Calculated results with some random noise added

Oxygen-vacancy-assisted migration of oxygen-site chlorine in bixbyite indium oxide (q=+3) was studied in approximate r²SCAN, where its 3D migration barrier equals 2.26 eV.
Ca<sub>i</sub> diffusion in hexagonal lanthanum oxide (q=+2) was studied in approximate HSE, where its (0 0 1) in-plane migration barrier equals 1.46 eV.
Within approximate r²SCAN, Cu<sub>i</sub> diffusion in bixbyite scandium oxide (q=+1) is found to have a 3D migration barrier of 0.17 eV.
Within approximate r²SCAN, Al migration by the interstitial mechanism in SiC (P63mc) (4H, charge +1) is found to have a (0 0 1) in-plane migration barrier of 0.84 eV.